P2TeS6 (space group R3) by ML-r²SCAN and r²SCAN+rVV10 → ε_inf 8
Tl2MgSiO4 (space group Pc) by ML-HSE → ε_inf 3.9
Gd3MnGa5O14 (space group P321) by ML-r²SCAN+U and HSE06 → ε_inf 4.0
mercury titanium molybdenum oxide HgTiMoO6 (space group Pbcn) by ML-HSE → ε_inf 5.4